Estimates for ideal, clean interfaces

body-centered cubic Mo(111)/rhombohedral BaTiO3(11-20) interface / ML-r2SCAN+rVV10 (remark: this method failed a lab check: work of separation) / interface separation energy 1.9 J m-2
tetragonal Hf2Ge(211)/tetragonal Ca4Sb2O(001) interface / ML-r2SCAN+rVV10 (remark: this method failed a lab check: work of separation) / interface separation energy 1.3 J m-2
face-centered cubic Au(110)/cubic La(100) interface / ML-r2SCAN+rVV10 / interface separation energy 3.5 J m-2
Pm-3m HoHg(100) on P63/mmc Pt2B(0001) / ML-r2SCAN+rVV10 / interface separation energy 4.1 J m-2
face-centered cubic Pt(111)/orthorhombic YGe3(021) interface / ML-r2SCAN+rVV10 / interface separation energy 3.7 J m-2
orthorhombic Na2PtO2(011)/tetragonal GeO2(110) interface / ML-r2SCAN+rVV10 / interface separation energy 0.9 J m-2
P63/mmc CuS(0001) on I41/amd Sn(100) / ML-r2SCAN+rVV10 / interface separation energy 1.1 J m-2
Fm-3m Ag(110) on P42/mnm Bi2MgO6(110) / ML-r2SCAN+rVV10 (remark: this method failed a lab check: work of separation) / interface separation energy 2.1 J m-2
face-centered cubic Pd(100)/monoclinic HfSe3(001) interface / ML-r2SCAN+rVV10 (remark: this method failed a lab check: work of separation) / interface separation energy 1.7 J m-2
cubic ScAl3(111)/antifluorite Na2O(111) interface / ML-r2SCAN+rVV10 (remark: this method failed a lab check: work of separation) / interface separation energy 0.5 J m-2
MgCu2-type ZrW2(111)/Fe2P-type Pd2Si(11-21) interface / ML-r2SCAN+rVV10 / interface separation energy 4.4 J m-2
I4/mcm Hf2Si(101) on Fm-3m Ni(111) / ML-r2SCAN+rVV10 / interface separation energy 4 J m-2